Surrogate-model predictions

Calculations on a face-centered cubic Th(111)/γ-Sr2GeSe4(010) stack with ML-r2SCAN+rVV10 (remark: this method failed a lab check: work of separation) yield a work of separation per unit area of 1.9 J/m^2.
Calculations on a hexagonal Mg(10-11)/cubic ZnGa2O4(111) stack with ML-r2SCAN+rVV10 (remark: this method failed a lab check: work of separation) yield a work of separation per unit area of 2.7 J/m^2.